Estimates, from a fitted model

Table. ML-estimated fundamental band gap [eV].
Cd2Si4Ag4SeS11 = 2.73
ZnW₀.₂S₀.₈O₄ = 4.62
In0.97Ga0.03As (F-43m) = 0.44
Ag₃Ho₃O₈Si = 3.37
Eu2O7W2 (Fd-3m) = 1.04
Zr0.95Se3Ag2Sn0.05 = 1.00
Ba₃CrN₄ = 1.37
MoNb₂O₁₇SeV₄ = 1.84
CaCo₂N₂O₄Si₂ = 2.89
BiGaMoO₆ = 3.02
CaBi₂S₀.₄Se₃.₆ = 0.59
Be0.7Zn0.3SiN2 = 5.91
BO₂TeY = 2.80
RbSe = 1.89
Cl₅Ga₃ = 4.52
CeCu₃Se₃ = 0.99